{"formula": "Sr2Ag3Al4Ga", "sg": "P-4m2, #115", "xc": "ML-DFT-r2SCAN", "density of states at the Fermi level [per eV per atom]": 0.428}
{"formula": "Ir6Ge", "sg": "P63/mmc, #194", "xc": "ML-DFT-r2SCAN", "density of states at the Fermi level [per eV per atom]": 0.90}
{"formula": "RhZn2Ge", "sg": "P63/mmc, #194", "xc": "ML-DFT-r2SCAN", "density of states at the Fermi level [per eV per atom]": 0.191}
{"formula": "Sc2HfCu", "sg": "P4mm, #99", "xc": "ML-DFT-r2SCAN", "density of states at the Fermi level [per eV per atom]": 0.86}
{"formula": "Pd5GaBi3", "sg": "P63/mcm", "xc": "ML-DFT-r2SCAN", "density of states at the Fermi level [per eV per atom]": 0.389}
{"formula": "Sc3AgIn8", "sg": "P3m1, #156", "xc": "ML-DFT-r2SCAN", "density of states at the Fermi level [per eV per atom]": 0.442}
{"formula": "CoNiPdPt", "sg": "I-4m2", "xc": "ML-DFT-r2SCAN", "density of states at the Fermi level [per eV per atom]": 0.84}
{"formula": "PdAg2Zn3", "sg": "Fddd, #70", "xc": "ML-DFT-r2SCAN", "density of states at the Fermi level [per eV per atom]": 0.271}